## A15 molybdenum, isolated Sc impurity
ML-r2SCAN meta-GGA results
heat of solution from its element: 0.20 eV

## melt-quenched amorphous Al2O3–Y2O3–Ga2O3–GeO2 (62 mol% Al2O3, 14.8 mol% Y2O3, 8.3 mol% Ga2O3, 14.8 mol% GeO2)
ML-r²SCAN+rVV10 results
remark: a learned potential made the glass
density: 3.86 g/cm³

## tetragonal Y2AlFeS2O4 (space group P4mm, tetragonal)
ML-r2SCAN meta-GGA results
static dielectric constant: 19.4

## melt-quenched amorphous Si0.64Sc0.22Al0.14O1.42N0.27
ML-r²SCAN+rVV10 results
remark: a learned potential made the glass
density: 2.82 g/cm³

## Al–Hf–Si–O–N glass (21.7 at.% Al, 11.4 at.% Hf, 5 at.% Si, 55.1 at.% O and 6.8 at.% N)
ML-r²SCAN+rVV10 results
remark: a learned potential made the glass
density: 5.37 g/cm³

## monoclinic Ti7MnO15 (space group C2, monoclinic)
ML-r²SCAN+U+rVV10 results
formation energy: -3.22 eV/atom

## Mo(110) on ZnO(11−20) (wurtzite structure)
ML-r²SCAN+rVV10 results
remark: this method failed a lab check
work of separation: 2.34 J/m²

## monoclinic Mg2NbN3 (space group C2/c, monoclinic), carbon-for-nitrogen substitution (C(N)), at the allowed chemical potentials that minimize its formation energy
ML-r²SCAN with HSE06 band edges results
remark: further charges may be stable
formation energy with Fermi level in mid gap: 1.73 eV

## rhombohedral Na2Sn(BO3)2 (21-31) surface (space group R-3, rhombohedral), from the bulk band edges
ML-r2SCAN meta-GGA results
ionization potential: 6.56 eV

## hexagonal SiTeSe4 (space group P6/mmm, hexagonal)
ML-r²SCAN+D4 results
estimated band gap: 0.00 eV

## amorphous SiO2/HfO2 stack with an oxide layer whose cations are 50% gallium and 50% germanium
ML-r2SCAN meta-GGA results
remark: a learned potential made the glass; this method failed a lab check; the HfO2 is largely crystalline
threshold shift: 0.069 V

## tetragonal MnNiRhIn (space group I-4m2, tetragonal)
ML-r2SCAN meta-GGA results
resistivity at 300 K: 12.4 μΩ cm

## Pb2Pr2O7 pyrochlore (3 3 1) surface
ML-r2SCAN meta-GGA results
remark: 4f levels left out
ionization potential: 5.49 eV

## cubic MoIrAl3 (space group Fm-3m, cubic)
ML-r2SCAN meta-GGA results
formation energy: -0.51 eV/atom

## Ra3SrHf3O10 (space group P1)
ML-r²SCAN, quasi-harmonic to first order results
mean linear thermal expansion at 300 K by r2SCAN: 8.6 10⁻⁶/K

## orthorhombic Ag3NbF8 (0 1 1) surface (space group C222, orthorhombic), from the bulk band edges
ML-HSE06 hybrid DFT results
ionization potential: 7.62 eV